Estimates for ideal, clean interfaces

tetragonal Ca4As2O(001)/trigonal Er2O2Se(0001) / ML-predicted r2SCAN+rVV10 / work of separation 0.73 J/m2
NaTaO3(001) covered by Na(110) / ML-predicted r2SCAN+rVV10 (remark: this method failed a lab check: a work of adhesion's change between two substrates) / work of separation 0.78 J/m2
tetragonal TeO2(110)/rhombohedral NaHoS2(0001) / ML-predicted r2SCAN+rVV10 / work of separation 0.93 J/m2
delafossite PtCoO2(01-12)/tetragonal BaTiO3(110) / ML-predicted r2SCAN+rVV10 (remark: this method failed a lab check: work of separation) / work of separation 0.97 J/m2